1. AlSn2Bi [R3m, no. 160]: ML-r2SCAN+rVV10 cohesive energy 3.3 eV/atom
2. junction between ZnxCd1−xSe (x = 0.25) and Cd0.25Mg0.75S0.4375Se0.5625, (001) orientation, at the in-plane lattice constant of ZnSe: ML-HSE06+SOC estimated second layer's gap 3.0 eV
3. Ti7Al7V3GaCo11Bi7 [Amm2, no. 38]: ML-DFT (r2SCAN) states at Fermi level 0.35 per eV per atom
4. CaVGa3 [P-4m2, no. 115]: ML-DFT (r2SCAN) permittivity at 633 nm (ε2) 22
5. amorphous zirconium aluminum hafnium strontium oxynitride (Zr0.68Al0.13Hf0.11Sr0.08O1.565N0.193): ML-r2SCAN+rVV10 (remark: a learned potential made the glass) mean coordination of the cations 6.2
6. Ra2SrH6 [P-3m1, no. 164]: ML-DFT (r2SCAN) electron mass (along c) 0.6 m_e
7. Rb3Na2InBr6 [C2/m, no. 12]: ML-r2SCAN+SOC r2SCAN gap with the coupling 3.3 eV
8. Mg4HfZn5 [P4/mmm, no. 123]: ML-DFT (r2SCAN) interband ε2 (1.25 eV) 47